ML estimates for real and hypothetical materials.

ML-r²SCAN+rVV10 run on two-layer TiOCl slab (remark: this method failed a lab check) finished: work of separation = 0.223 J/m²
ML-r²SCAN+rVV10 with HSE06 band edges run on monolayer Sb2Te3 on Rh(100) (remark: this method failed a lab check) finished: electron barrier = -0.12 eV
ML-r²SCAN+rVV10 run on Na2Cu2NpTe4 (space group C2/m) finished: predicted band gap = 0.12 eV
ML-DFT (r2SCAN) run on Y3Se4 (space group C2/m), (101) surface finished: surface energy = 0.50 J/m²
ML-hybrid DFT (HSE06) run on (010) δ-Gd2Si2O7 surface (space group Pnma), from the bulk band edges finished: ionization potential = 5.17 eV
ML-DFT (r2SCAN) run on (10-14) LaYAl2O6 surface (space group R32) finished: ionization potential = 6.55 eV
ML-r²SCAN with HSE06's shift run on amorphous Sb16Hf19Te65 (remark: a learned potential made the glass; this method failed a lab check) finished: predicted Tauc gap = 1.00 eV
ML-r²SCAN+rVV10 run on (22-1) Ba3Pt2Bi7 surface (space group P2/m) finished: work function = 3.59 eV
ML-HSE06+SOC run on GaSb/InP1−xSbx (x = 0.4375), pseudomorphic on GaSb(110) (remark: this method failed a lab check) finished: hole barrier from the first layer into the second = 0.37 eV
ML-r²SCAN0 run on La10Ti4O23 (space group Amm2) finished: electronic permittivity = 4.02
ML-r²SCAN+rVV10 with HSE06 band edges run on TiW (100) [bcc (100)] on a cubic La2O3 (110) substrate (remark: this method failed a lab check) finished: electron barrier = 0.80 eV
ML-DFT (r2SCAN) run on amorphous Mg60Al22Ta18 oxide (remark: a learned potential made the glass) finished: predicted gap with tail states = 3.92 eV